Compound	Symmetry	Functional	Remark	Result
Ni₃Rh₃Ga₂	Pmmm	ML-r²SCAN	-	reflectivity at 450 nm 60.2 %
amorphous Hf62Te26Si12 oxide	-	ML-r2SCAN+rVV10	a learned potential made the glass	mean bond length ⟨d⟩ 2.030 Å
AgInGe₂	Pmc2₁	ML-r²SCAN	-	transverse elastic wave velocity vt 1.89 km s⁻¹
Ra2Ca3Ni2Pd3S10	Cmcm	ML-r2SCAN+rVV10 and r2SCAN	-	IR intensity summed over all modes 3941 km/mol
Mn₂Sn₂O₅	P1̄	ML-HSE06	-	predicted smallest direct band-gap energy Eg,dir 2.15 eV
Ag₄MoS₁₀	Cm	ML-r2SCAN+rVV10	-	largest local moment 1.05 Bohr magnetons
K₂SrPuF₈	I4̄m2	ML-r2SCAN shifted to the HSE06 gap	-	long-wavelength index of refraction 1.472
CaMn(BS₃)₂	P2	ML-r2SCAN+U and HSE06	-	intensity of the strongest IR band 1387 km/mol
La4Co2Rh	I-42d	ML-r²SCAN	-	electronic DOS g(EF) 0.513 per eV per atom
Cs₇Li₅Cd₃Mg₂Fe₂S₁₄	Cm	ML-r2SCAN+rVV10	-	energy gain of the FM state over the most stable alternative spin configuration -203 meV per magnetic atom
Li₁₂O₄ICl₃	Im3̄m	ML-r2SCAN+U	-	single-crystal elastic constant C12 28 GPa
rhombohedral Y₆WO₁₂(011̄2) covered by cubic ZnAl₂O₄(110)	-	ML-r2SCAN+rVV10	-	shortest film–substrate distance 1.81 Å